Machine-learning estimates for materials that may not exist (not first-principles results):

With ML-DFT-r2SCAN, we obtain for the (310) surface of Be4Nb6V5SiB6 (space group C222) a surface energy γ of 3.2 J m⁻².
Calculations on the (001) face of tetragonal Ir2Si (space group I4/mmm, no. 139) with ML-r²SCAN+rVV10 yield a surface energy γ of 2.7 J m⁻².